Estimates, from a fitted model

Each compound, then its ML-estimated elastic constant C11 [GPa]
Ho2Ti2Te7 is 80
Ho2 O7 Zr2 is 316
Ir1 Mg1 O3 is 352
Hf1 Ru4 Sb12 is 184
La1 Rh1 is 104
F3 Na1 Sr1 is 106
Fe0.28Ni0.72 is 245
Co54V23Al23 is 276